Estimated by a model fitted to DFT

Interstitial Au carrying total charge 0 in HfO2 (Pca21) (polar orthorhombic) was studied in ML-predicted r2SCAN, where its kinetic barrier to long-range diffusion equals 1.34 eV.